Estimated by a model fitted to DFT

- rhombohedral lanthanum aluminate (R-3c), diffusion of interstitial chromium, q = +1: ML-HSE06 migration barrier 1.67 eV
- silicon, copper–nitrogen defect pair (Cuᵢ–Nᵢ): surrogate HSE06 pairing energy (Cuᵢ⁺ + Nᵢ⁺ → (Cuᵢ–Nᵢ)²⁺, positive means attraction) 0.27 eV
- 2H-tungsten diselenide (P6₃/mmc), oxygen–tin defect pair (O_Se–Sn_W): ML-predicted HSE06 pairing energy (O_Se⁰ + Sn_W⁰ → (O_Se–Sn_W)⁰, positive means attraction) 0.23 eV
- aluminum nitride, tin–zirconium defect pair (Sn_Al–Zr_Al): estimated HSE06 pairing energy (E_F at the CBM, positive means attraction) 1.03 eV
- gallium nitride, zirconium–fluorine defect pair (Zr_Ga–Fᵢ): ML-predicted HSE06 (remark: shallow levels aren't counted) transition level ε(+/0) measured from the VBM 0.24 eV
- disilicon dinitride oxide (Cmc2₁), arsenic–vacancy defect pair (As_N–V_Si): ML-HSE06 pairing energy (As_N⁰ + V_Si⁴⁻ → (As_N–V_Si)⁴⁻, positive means attraction) 1.59 eV
- GaP (F-43m), S migration by the interstitial mechanism, zinc-blende, charge +2: ML-estimated r²SCAN migration barrier 1.37 eV
- monoclinic ZrO2 (P21/c), interstitial vanadium (V, which isn't a vacancy) next to interstitial Zr: ML-predicted HSE06 pairing energy (vanadiumᵢ⁺ + Zrᵢ³⁺ → (vanadiumᵢ–Zrᵢ)⁴⁺, positive means attraction) 0.1 eV
- cubic yttrium oxide (Ia-3), phosphorus–lithium defect pair (P_O–Liᵢ): surrogate HSE06 pairing energy (P_O³⁺ + Liᵢ⁺ → (P_O–Liᵢ)⁴⁺, positive means attraction) -0.41 eV
- rutile germanium dioxide, sulfur–sulfur defect pair (S_O–S_O): estimated HSE06 pairing energy (E_F at midgap, positive means attraction) 0.16 eV
- ordered zinc-blende Si₀.₅Ge₀.₅ (F-43m), diffusion of interstitial lutetium, q = +1: ML-estimated r²SCAN migration barrier 1.88 eV
- magnesium oxide, oxygen–fluorine defect pair (O_Mg–Fᵢ): surrogate HSE06 (remark: shallow levels aren't counted) acceptor ionization energy (0/−) 3.41 eV